Surrogate-model predictions

At the estimated HSE06 hybrid DFT level, the Nb_Hf–Si_O pair in monoclinic hafnium(IV) oxide shows a binding energy (positive if they attract) (Nb_Hf(+1) + Si_O(+6) → Nb_Hf–Si_O(+7)) of -1.04 eV.
At the ML-predicted HSE06 hybrid DFT level, the Ag_Si–In_Si pair in elemental silicon shows a binding energy (positive if they attract) (Ag_Si(0) + In_Si(-1) → Ag_Si–In_Si(-1)) of 0.87 eV.